Estimates, from a fitted model

Recall that the ML-estimated linear expansion coefficient of GaN0.9Sb0.1 is 4.0 10⁻⁶/K.

In MgGeAs2, ML-estimated electronic dielectric constant is 9.